# Output of a DFT surrogate for real and hypothetical materials (not simulated directly)

compound, space group, theory, result
Ba5Mn2Zn2As6, Pm, ML-HSE06 hybrid DFT, high-frequency dielectric constant 9.1
KPbVO4, "Pnma, #62", ML-HSE06 hybrid DFT, high-frequency dielectric constant 3.70
Ba16CeSm7Re8S48, "Pmc21, #26", ML-HSE06 hybrid DFT, high-frequency dielectric constant 6.50
K3TaNb2B6O18, Pmn21, "ML-HSE06, on the structure from r²SCAN", ε∞ (HSE06) 2.87
MgZr2O5, "Cmc21, #36", ML-HSE06 hybrid DFT, high-frequency dielectric constant 3.54
KAuUSe3, Cmcm, ML-HSE06 hybrid DFT, high-frequency dielectric constant 6.50
Mg6Cd3Cu2S10, "Pm, #6", "ML-HSE06, on the structure from r²SCAN+rVV10", ε∞ (HSE06) 4.58
CsLaSiSe4, P21, ML-HSE06 hybrid DFT, high-frequency dielectric constant 4.66
Ca5Ge2H12I9N9, "C2/c, #15", ML-r2SCAN meta-GGA, high-frequency dielectric constant 3.73
LaTaO4, "P2/c, #13", "ML-HSE06, on the structure from r²SCAN", high-frequency dielectric constant 4.09
GdSm3O6, "Pnma, #62", "ML-HSE06, on the structure from r²SCAN", ε∞ (HSE06) 3.91
cuspidine-type La4Ga2O9, -, ML-r2SCAN meta-GGA, electronic dielectric permittivity εel (r2SCAN meta-GGA) 3.79
CuV6O15, "P-1, #2", ML-HSE06 hybrid DFT, high-frequency dielectric constant 5.91
Na6Ca4NbSbO12, "R3m, #160", ML-r2SCAN meta-GGA, electronic dielectric permittivity εel (r2SCAN meta-GGA) 3.21
Zn3Al2S6, R3, ML-HSEsol, high-frequency dielectric constant 4.78
BiNbO4, "C2/c, #15", ML-r2SCAN meta-GGA, high-frequency dielectric constant 6.10
RaAg2GeS4, "I-42m, #121", ML-r2SCAN meta-GGA, electronic dielectric permittivity εel (r2SCAN meta-GGA) 5.88
PaCr2WO7, I41md, ML-r²SCAN+U and HSE06, high-frequency dielectric constant 5.80
LaCoTeO6, "P312, #149", ML-HSE06 hybrid DFT, high-frequency dielectric constant 3.98
Ca2MgScAlSiS8, "P21/m, #11", ML-r2SCAN meta-GGA, electronic dielectric permittivity εel (r2SCAN meta-GGA) 5.14
Bi2Te3, R-3c, ML-r2SCAN meta-GGA, high-frequency dielectric constant 22.4
Rb2Na9Ta3Br12Cl6, "P-3, #147", ML-HSE06 hybrid DFT, high-frequency dielectric constant 3.14
β-Li2BeSiO4, -, ML-HSE06 hybrid DFT, high-frequency dielectric constant 2.61
CaSn2(OH)6, "R-3, #148", ML-r²SCANh, high-frequency dielectric constant 3.16